# A fitted model's guesses (not calculations)

amorphous Al72La28 oxynitride with 17% N was studied in ML-r2SCAN with HSE06's shift (remark: a learned potential made the glass; this method failed a lab check), where its predicted Tauc gap energy E_T equals 4.7 eV.
Within ML-r2SCAN with HSE06's shift, amorphous La89Al11 oxide (remark: a learned potential made the glass; this method failed a lab check) is found to have a predicted Tauc gap energy E_T of 5.0 eV.
Within ML-r2SCAN with HSE06's shift, amorphous Ga0.13Ge0.17Si0.29Te0.41 (remark: a learned potential made the glass; this method failed a lab check) is found to have a predicted Tauc gap energy E_T of 0.8 eV.
amorphous As27Te16S25Se32 was studied in ML-r2SCAN with HSE06's shift (remark: a learned potential made the glass; this method failed a lab check), where its predicted Tauc gap energy E_T equals 1.3 eV.